Surrogate-model predictions for materials that may not exist (not calculations):

Within ML-r²SCAN+rVV10, BL CdSO3(H2O) (remark: this method failed a lab check) is found to have a work of separation of 0.35 J/m².
BL LuAgP2Se6 was studied in ML-r²SCAN+rVV10 (remark: this method failed a lab check), where its work of separation equals 0.26 J/m².
BL PbBi2O4 was studied in ML-r²SCAN+rVV10 (remark: this method failed a lab check), where its work of separation equals 0.38 J/m².
Within ML-r²SCAN+rVV10, bilayer InGeS (remark: this method failed a lab check) is found to have a work of separation of 0.26 J/m².
bilayer MnBi2Te4 was studied in ML-r²SCAN+rVV10 (remark: this method failed a lab check), where its work of separation equals 0.30 J/m².
BL CaHI was studied in ML-r²SCAN+rVV10 (remark: this method failed a lab check), where its work of separation equals 0.23 J/m².
BL Li2MoSe4 was studied in ML-r²SCAN+rVV10 (remark: this method failed a lab check), where its work of separation equals 0.23 J/m².
BL Ta2AgS4 was studied in ML-r²SCAN+rVV10 (remark: this method failed a lab check), where its work of separation equals 0.40 J/m².
Within ML-r²SCAN+rVV10, BL OsOI2 (remark: this method failed a lab check) is found to have a work of separation of 0.30 J/m².
BL MgBi2S4 was studied in ML-r²SCAN+rVV10 (remark: this method failed a lab check), where its work of separation equals 0.30 J/m².
bilayer AgCTe was studied in ML-r²SCAN+rVV10 (remark: this method failed a lab check), where its work of separation equals 0.34 J/m².
Within ML-r²SCAN+rVV10, BL TlSe (remark: this method failed a lab check) is found to have a work of separation of 0.35 J/m².
BL CrI3 was studied in ML-r²SCAN+rVV10 (remark: this method failed a lab check), where its work of separation equals 0.21 J/m².
BL ZrTeSe4 was studied in ML-r²SCAN+rVV10 (remark: this method failed a lab check), where its work of separation equals 0.27 J/m².
BL AgBiP2Se6 was studied in ML-r²SCAN+rVV10 (remark: this method failed a lab check), where its work of separation equals 0.26 J/m².
bilayer PdTa2O6 was studied in ML-r²SCAN+rVV10 (remark: this method failed a lab check), where its work of separation equals 0.45 J/m².